Surrogate-model predictions

Within ML-estimated DFT-HSE06, vanadium at an interstitial site adjacent to a potassium-on-hafnium substitution in monoclinic HfO2 in P21/c (remark: shallow levels aren't counted) is found to have a (0/1-) thermodynamic transition level above the valence band edge of 3.31 eV. Within estimated HSE06, a complex of Fe substituting for B and a Be_i interstitial in bulk hexagonal BN is found to have a defect-pair binding energy for Fe_B(0) + Be_i(+1) → Fe_B–Be_i(+1) of 3.65 eV. Within surrogate HSE06, Sb on Si's site next to Ta on Ge's site in zinc-blende SiGe (an ordered alloy) is found to have an energy lowering upon pairing, Sb_Si(+1) + Ta_Ge(+1) + 2 e⁻ → Sb_Si–Ta_Ge(0) of 0.39 eV. Bi migration by the interstitial mechanism in Si in Fd-3m (diamond-cubic, charge +1) was studied in surrogate r2SCAN, where its activation energy for migration equals 1.29 eV. Vacancy-assisted diffusion of substitutional vanadium on N sites in rocksalt TiN in Fm-3m was studied in estimated DFT (r2SCAN), where its migration barrier equals 4.1 eV. Within estimated r2SCAN, Br(i) [+3] in bixbyite In2O3 is found to have an energy barrier for diffusion (excluding formation) of 1.47 eV. Substitutional Nb on the La sublattice paired with interstitial Cl in rhombohedral LaAlO3 in R-3c was studied in surrogate HSE06, where its association energy for Nb_La(+2) + Cl_i(0) → Nb_La–Cl_i(+2) equals 0.68 eV. Within surrogate HSE06, the nearest-neighbour pair of the Na_i defect and Ca on the Ti sublattice in rutile TiO2 is found to have a binding energy at E_F = the host's own trapped hole's level of 0.18 eV. Within ML-HSE06, an extra, interstitial Mn atom beside Si in place of one Zn atom in wurtzite ZnO (remark: shallow levels aren't counted) is found to have a transition level above valence band (+2/+1) of 2.28 eV. Within ML-estimated HSE06, S on C's site next to interstitial Fe in diamond (C) (remark: shallow levels aren't counted) is found to have a ε(+3/+2) referenced to the valence band edge of 0.33 eV. Within ML-estimated HSE06, the W-on-Zr substitution next to N at an interstitial site in monoclinic ZrO2 is found to have a binding energy of the complex formed via W_Zr(0) + N_i(-2) → W_Zr–N_i(-2) of 0.35 eV. Within ML-estimated HSE06, the nearest-neighbour configuration of the Li interstitial and I occupying one O site in rutile SnO2 is found to have a binding energy (positive if they attract) (I_O(+3) + Li_i(+1) → I_O–Li_i(+4)) of -0.65 eV. Within ML-predicted HSE06, a complex of an As_N substitution and a Be_Al substitution in wurtzite AlN is found to have a pair binding energy at total charge +2 of 2.57 eV. A Be interstitial beside a Ti_Be substitution in wurtzite BeO was studied in ML-estimated HSE06, where its binding energy (positive if they attract) (Ti_Be(0) + Be_i(-1) → Ti_Be–Be_i(-1)) equals 2.99 eV. Fe substituting for Hf paired with substitutional Ta on the Hf sublattice in HfZrO4 in Pc (an ordered alloy) was studied in ML-predicted HSE06, where its binding energy (positive if they attract) (Fe_Hf(-2) + Ta_Hf(-1) → Fe_Hf–Ta_Hf(-3)) equals 0 eV. Within estimated HSE06, a Cd atom occupying a Si lattice site adjacent to vanadium at an interstitial site in alpha-quartz SiO2 (remark: shallow levels aren't counted) is found to have a trap level Et − Ev (+/0) of 2.93 eV. Within ML-r2SCAN, mobile interstitial Sb in the -1 charge state in YOF (rhombohedral) is found to have a kinetic barrier to long-range diffusion of 1.14 eV. Within ML-HSE06, substitutional Sr on the La sublattice next to an extra, interstitial Co atom in A-La2O3 is found to have a reaction energy gain for Sr_La(-1) + Co_i(+3) → Sr_La–Co_i(+2) of 0.67 eV. Interstitial nitrogen diffusion in GaP in F-43m (zinc-blende, charge +2) was studied in ML-r2SCAN, where its migration barrier equals 1.53 eV. Within surrogate HSE06, the Nb_Mo-N_i complex in bulk 2H-MoS2 (remark: shallow levels aren't counted) is found to have a charge transition level (0/-1) below the conduction band minimum of 0.3 eV. N on the O sublattice adjacent to the W_Sc substitutional defect in bixbyite Sc2O3 was studied in estimated HSE06, where its pair binding energy (N_O(-1) + W_Sc(+1) → N_O–W_Sc(0)) equals 1.02 eV. Ru interstitial with charge +4 in 3C-SiC was studied in ML-estimated HSE06, where its migration enthalpy equals 3.68 eV. Within ML-predicted HSE06, one Sc atom in place of a host Ce atom adjacent to a single N interstitial in ceria (CeO2) is found to have a binding energy associated with Sc_Ce(-1) + N_i(+3) → Sc_Ce–N_i(+2) of 1.6 eV. Within ML-estimated HSE06, a nearest-neighbor pair of silicon on the arsenic site and a Ge_Ga substitution in zinc-blende GaAs is found to have a neutral-state association energy of 1.93 eV. Within surrogate HSE06, a nearest-neighbor pair of a V_Ga vacancy and magnesium in place of one gallium atom in α-GaN (remark: shallow levels aren't counted) is found to have a transition level above valence band (-3/-4) of 2.92 eV. The Cu_Ti-La_Sr pair in tetragonal SrTiO3 was studied in ML-estimated HSE06, where its binding energy with pair and constituents neutral equals 2.89 eV. In occupying one Mg site and H at an interstitial site side by side in MgO in Fm-3m was studied in ML-estimated HSE06, where its binding energy (positive if they attract) (In_Mg(+1) + H_i(+1) → In_Mg–H_i(+2)) equals -0.49 eV. A F_i interstitial beside substitutional Re on the Ca sublattice in α-CaF2 was studied in ML-estimated HSE06 (remark: shallow levels aren't counted), where its ε(-2/-3) above the valence band maximum equals 9.3 eV. Sulfur replacing a selenium atom beside phosphorus replacing a selenium atom in 2H-WSe2 was studied in surrogate HSE06, where its binding energy with the Fermi level at the valence band's top equals -0.02 eV. Within surrogate HSE06, the Mg_Si substitutional defect in the first coordination shell of Sn on the Si sublattice in β-Si3N4 (remark: shallow levels aren't counted) is found to have a ε(-1/-2) − E_V of 1.56 eV. Within ML-r²SCAN, vanadium migration by the interstitial mechanism in GeO2 in P3121 (α-quartz, charge +1) is found to have a migration barrier of 0.95 eV. Substitutional sulfur on the arsenic sublattice paired with silicon replacing an aluminum atom in zinc-blende AlAs was studied in ML-predicted HSE06, where its E_B (neutral) equals 0.31 eV.